Machine-learning estimates, not calculations

At the ML-predicted HSE level, magnesium on the hafnium site neighboring a cobalt interstitial defect in ferroelectric orthorhombic hafnia (remark: shallow levels aren't counted) shows an ε(0/1+) − Ev of 2.19 eV.